A fitted model's guesses for possibly hypothetical materials (not simulated directly)

ML-DFT (r2SCAN) run on Mg2V4O9 in P-1, (01-1) surface, from the bulk band edges finished: VBM depth below vacuum = 4.62 eV
ML-HSE06+SOC run on In0.5Ga0.5As0.9375Sb0.0625/aluminum antimonide interface grown on GaAs0.625Sb0.375(110) (remark: this method failed a lab check) finished: band offset CBM(AlSb) − CBM(In0.5Ga0.5As0.9375Sb0.0625) = 0.56 eV
ML-DFT (PBEsol) run on triclinic Zr12Fe7 in P-1, #2, (1-11) slab finished: work function φ = 3.64 eV
ML-r2SCAN+rVV10 with HSE06 band edges run on hexagonal indium nitride (10-10) with an orthorhombic Cu3Sn(001) overlayer, fit 3 (remark: this method failed a lab check) finished: Ec − EF at the interface = -0.64 eV
ML-DFT (r2SCAN) run on cubic Pd9Ga8Sc2Sm3 in Pm-3m, #221 (remark: 4f levels left out) finished: predicted band gap = 0.00 eV
ML-DFT (r2SCAN) run on triclinic Cs3Sr2H6IrPb in P-1, #2 finished: predicted band gap = 1.42 eV
an ML model of the study of a defect (r2SCAN, against HSE06's band edges) run on tetragonal HgCuAgSiSe4 in I-4, #82, Li dopant on a Hg site (remark: further charges may be stable) finished: E_form (mid-gap Fermi level, growth conditions favoring the defect) = 0.28 eV
ML-r2SCAN+rVV10 run on amorphous germanium-tellurium-selenium (38 at.% Ge, 38 at.% Te and 24 at.% Se) (remark: a learned potential made the glass) finished: density ρ = 5.03 g/cm³
ML-DFT (r2SCAN) run on hexagonal Nb5Ge3B in P63/mcm, #193, boron–germanium anti-site defect pair, charge: 0 finished: antisite pair formation energy (nearby sites) = 2.85 eV
ML-r2SCAN+rVV10, quasi-harmonic to first order run on tetragonal potassium vanadium trioxide in P42/nmc, #137 finished: mean linear thermal expansion coefficient at 300 K from r2SCAN = 21.7 ppm/°C
ML-r2SCAN+rVV10 run on titanium nitride (001)–palladium monosilicide (011) interface (remark: this method failed a lab check) finished: work of separation W_sep = 1.56 J m⁻²
ML-hybrid DFT (HSE06) run on monoclinic Zn2SeO3Cl2 in P21/c, #14, O-site vacancy (remark: further charges may be stable) finished: acceptor ionization energy (0/-) = 4.30 eV